Estimates, from a fitted model

Here, BeDy₃ has an ML-estimated hardness H of 2.7 GPa.

At room temperature, Ti₀.₉₂Ru₀.₀₈C₀.₉₉₄ has an ML-estimated indentation hardness of 22.8 GPa.

As a reference point, PdB₆ has an ML-estimated indentation hardness of 27.7 gigapascals.